Estimates from a network trained on simulations for possibly hypothetical materials (not calculations)

formula	symmetry	theory	vibrational free energy (50 K) [meV/atom]
Cr2WSiO6	P1	ML-r2SCAN+U	76